TiMnO4 (Cm) by ML-r²SCAN+U and HSE06 => square of the largest thickness-shear coupling factor k 1.9 %
Na2ZnGe2S6 (Cc) by ML-r²SCAN+rVV10 and r²SCAN => square of the largest thickness-shear coupling factor k 7.3 %
Na2SrCdSb2 (Pmc21) by ML-r²SCAN+rVV10 and r²SCAN => square of the largest thickness-shear coupling factor k 5.9 %
Sr3Mo2O7 (Cc) by ML-r²SCAN+U and HSE06 => square of the largest thickness-shear coupling factor k 0.9 %
beta-Gd2Mo3O12 (P-421m) by ML-DFT (r2SCAN) => square of the largest thickness-shear coupling factor k 0.9 %
SrZnSnTe4 (Ama2) by ML-r²SCAN+rVV10 and r²SCAN => square of the largest thickness-shear coupling factor k 0.8 %
Sc2Ge2O7 (P41212) by ML-DFT (r2SCAN) => square of the largest thickness-shear coupling factor k 0.1 %
TiIrBi (F-43m) by ML-DFT (r2SCAN) => square of the largest thickness-shear coupling factor k 10.5 %